Estimated by a model fitted to DFT

At the ML-estimated r2SCAN+rVV10 level, the Re-terminated rhenium diboride-structured ReB2(0001)/Sr(111) interface (remark: this method has passed no lab check, and failed one on pairs that react) shows a work of separation of 2 J/m^2. According to ML-estimated r2SCAN+rVV10, V(110) on LiYF4(112) (scheelite structure) (remark: this method failed a lab check: a work of adhesion's change between two substrates) has a work of separation of 0.8 J/m^2. At the ML-estimated r2SCAN+rVV10 level, the wurtzite-structured BeO(10−10)/Mo(110) interface (remark: this method failed a lab check: a work of adhesion's change between two substrates) shows a work of separation of 1.1 J/m^2. At the ML-estimated r2SCAN+rVV10 level, Im-3m Fe(111) on F-43m GaP(111)B (remark: this method failed a lab check: work of separation) shows a work of separation of 3.6 J/m^2. At the ML-estimated r2SCAN+rVV10 level, R-3m RbErS2(10-14) on P-4m2 InGaAs2(112) [zincblende (110)] shows a work of separation of 0.5 J/m^2. At the ML-estimated r2SCAN+rVV10 level, Sc5Ge3(10-10) on a V3B2(201) substrate shows a work of separation of 3.9 J/m^2. At the ML-estimated r2SCAN+rVV10 level, TaGe2(10-11) on a LaZn5(10-10) substrate shows a work of separation of 2.7 J/m^2. According to ML-estimated r2SCAN+rVV10, Dy(10-11) on a hexagonal BN(0001) substrate (remark: this method failed a lab check: work of separation) has a work of separation of 0.8 J/m^2. At the ML-estimated r2SCAN+rVV10 level, the Sr-terminated orthorhombic perovskite-structured SrHfO3(101)/CuPd(110) interface (remark: this method failed a lab check: a work of adhesion's change between two substrates) shows a work of separation of 1.4 J/m^2. According to ML-estimated r2SCAN+rVV10, P63/mcm Nb5N6(10-10) on I-42m Cu2WS4(001) (remark: this method failed a lab check: work of separation) has a work of separation of 1.4 J/m^2. At the ML-estimated r2SCAN+rVV10 level, Pnma Pd3B(001) on Pnma YAlO3(001) (remark: this method failed a lab check: work of separation) shows a work of separation of 1.7 J/m^2. According to ML-estimated r2SCAN+rVV10, Si(110) on a WS2(0001) substrate has a work of separation of 0.3 J/m^2. According to ML-estimated r2SCAN+rVV10, hexagonal YSi2(10-11) on a Pt2Ge3(100) substrate has a work of separation of 2.3 J/m^2. At the ML-estimated r2SCAN+rVV10 level, PbSb2O6(10-12) on a PdS2(001) substrate shows a work of separation of 0.4 J/m^2. According to ML-estimated r2SCAN+rVV10, Nb3Ge(110) on a BaNbO3(110) substrate has a work of separation of 2.1 J/m^2. At the ML-estimated r2SCAN+rVV10 level, Ge(100) on a GaAs(100) substrate shows a work of separation of 1.3 J/m^2. According to ML-estimated r2SCAN+rVV10, hexagonal La(0001) on a HgCdTe2(112) [zincblende (110)] substrate (remark: this method failed a lab check: work of separation) has a work of separation of 1.9 J/m^2. At the ML-estimated r2SCAN+rVV10 level, CuAl2(211) on a RbYS2(10-14) substrate (remark: this method failed a lab check: work of separation) shows a work of separation of 0.8 J/m^2. At the ML-estimated r2SCAN+rVV10 level, Pm-3m RuAl(110) on R-3m RbLuO2(10-14) (remark: this method failed a lab check: work of separation) shows a work of separation of 0.9 J/m^2. At the ML-estimated r2SCAN+rVV10 level, FeAl6(001) on a Ta2C(0001) substrate shows a work of separation of 4.2 J/m^2. According to ML-estimated r2SCAN+rVV10, Nb(110) on a BiGaO3(001) substrate (remark: this method failed a lab check: work of separation) has a work of separation of 2.2 J/m^2. According to ML-estimated r2SCAN+rVV10, I4/m Zr5Te4(100) on P21/c Pd7Se2(001) has a work of separation of 2.2 J/m^2. At the ML-estimated r2SCAN+rVV10 level, TaN(11-20) (P-6m2) on a LaNi2(111) substrate shows a work of separation of 3.4 J/m^2. According to ML-estimated r2SCAN+rVV10, NdZn(110) on a NaNO3(11-20) substrate (remark: this method failed a lab check: work of separation) has a work of separation of 1.4 J/m^2. According to ML-estimated r2SCAN+rVV10, Tc(10-11) on a Cr3C(011) substrate has a work of separation of 5.6 J/m^2. According to ML-estimated r2SCAN+rVV10, the Sn-terminated 211 MAX-structured Ti2SnC(0001)/Sb(0001) interface (remark: this method has passed no lab check, and failed one on pairs that react) has a work of separation of 0.6 J/m^2. At the ML-estimated r2SCAN+rVV10 level, ZrGe2(010) on a VRh3(111) substrate shows a work of separation of 3.9 J/m^2. According to ML-estimated r2SCAN+rVV10, P63/mcm Sc5Ge3(10-11) on Pnma Ni2Ge(101) has a work of separation of 2.9 J/m^2. According to ML-estimated r2SCAN+rVV10, CoAl(111) on a MgGeAs2(110) substrate (remark: this method failed a lab check: work of separation) has a work of separation of 2.8 J/m^2. According to ML-estimated r2SCAN+rVV10, cubic C(110) on an AgAlTe2(110) substrate has a work of separation of 1.6 J/m^2. According to ML-estimated r2SCAN+rVV10, the anti-anatase-structured Mo2N(101)/Pb(111) interface (remark: this method has passed no lab check, and failed one on pairs that react) has a work of separation of 1.7 J/m^2. At the ML-estimated r2SCAN+rVV10 level, La(001) on ZnTiO3(10−14) (ilmenite structure) (remark: this method failed a lab check: a work of adhesion's change between two substrates) shows a work of separation of 2 J/m^2.